Estimated by a model fitted to DFT

Formula	Method	Remark	Result
Ti(0001)–NbC(001) interface	ML-estimated r²SCAN+rVV10	this method has passed no lab check, and failed one on pairs that react	separation work 4.1 J m-2
Sr(111)–KBr(001) interface	ML-estimated r²SCAN+rVV10	this method failed a lab check: a work of adhesion's change between two substrates	separation work 0.2 J m-2
Mg₂NF(001) (I4₁/amd) with a GeO₂(100) (P4₂/mnm) overlayer	ML-estimated r²SCAN+rVV10	-	ideal work of separation (W_sep) 1.1 J m-2
P21/m Ta2Se3(10-1) on P42/mmc PtS(101)	ML-estimated r²SCAN+rVV10	this method failed a lab check: work of separation	ideal work of separation (W_sep) 0.6 J m-2